Estimated by a model fitted to DFT

{"formula": "F-43m CdS(100) on F-43m ZnTe(100)", "xc": "ML-predicted r2SCAN+rVV10", "work of separation [J/m²]": 1.48}
{"formula": "Pnma NiGe(001) on I4/mcm KInTe2(100)", "xc": "ML-predicted r2SCAN+rVV10", "remark": "this method failed a lab check: work of separation", "work of separation [J/m²]": 0.65}
{"formula": "cubic GaP(110) deposited on antiperovskite K3AuO(110)", "xc": "ML-predicted r2SCAN+rVV10", "work of separation [J/m²]": 0.5}
{"formula": "P63/mmc CrSb(10-10) on I-42d AgAlSe2(101)", "xc": "ML-predicted r2SCAN+rVV10", "remark": "this method failed a lab check: work of separation", "work of separation [J/m²]": 0.87}